Calculated results with some random noise added

| Formula | Symmetry | Case | Theory | Remark | Result |
|---|---|---|---|---|---|
| monoclinic HfO2 | P21/c | Zr on Hf's site next to interstitial Cu | approximate HSE06 | - | Eb (positive if bound) for neutral pair from neutral constituents 0.01 eV |
| 4H-silicon carbide | - | Si–N defect pair (Si_C–N_i) | approximate HSE06 | Si_C–N_i can rearrange into a lower defect; N_i can rearrange into a lower defect | Eb (positive if bound) for (Si_C–N_i)^{+1} formed from Si_C^{0} + N_i^{+1} 1.55 eV |
| HfZrO4 | Pc | C on O's site next to Y on Hf's site, an ordered alloy | approximate HSE06 | - | transition level (+1/-1) below Ec 2.54 eV |
| wurtzite beryllia | - | F–H defect pair (F_O–H_i) | approximate HSE06 | - | transition level (+2/0) above Ev 4.3 eV |
| ZnO (zinc(II) oxide) | - | N–Li defect pair (N_O–Li_i) | approximate HSE06 | - | donor level (+1/0) above Ev 0.78 eV |
| α-quartz germania | - | Al interstitial migration, q=+1 | approximate r2SCAN | - | migration energy (Em) for three-dimensional transport 2.58 eV |
| Si (silicon) | - | Zn–vacancy pair (Zn_Si–V_Si) | approximate HSE06 | - | Eb (positive if bound) for neutral pair from neutral constituents 2.15 eV |
| wurtzite AlN | P63mc | Si on Al's site next to Ti on Al's site | approximate HSE06 | - | Eb (positive if bound) for (Si_Al–Ti_Al)^{+2} formed from Si_Al^{+1} + Ti_Al^{+1} -0.44 eV |
| diamond-cubic Ge | Fd-3m | S on Ge's site next to Sb on Ge's site | approximate HSE06 | - | Eb (positive if bound) for p-type limit, EF = Ev 0.47 eV |
| ZrN | Fm-3m | Si migration by the vacancy mechanism, rock-salt, on Zr's site, paired with a vacancy of Zr | approximate r2SCAN | The lowest form has the vacancy as far from the guest as the definition allows, so they may repel, and be kept together only by the definition | migration energy (Em) for three-dimensional transport 2.7 eV |
| zinc-blende CdTe | F-43m | Ag on Cd's site next to As on Te's site | approximate HSE06 | the host may rearrange around As_Te(+1) | Eb (positive if bound) for (Ag_Cd–As_Te)^{+2} formed from Ag_Cd^{0} + As_Te^{+1} + h⁺ 1.09 eV |
| β-gallium(III) oxide | - | C–F defect pair (C_O–F_O) | approximate HSE06 | - | transition level (+1/-1) above Ev 2.74 eV |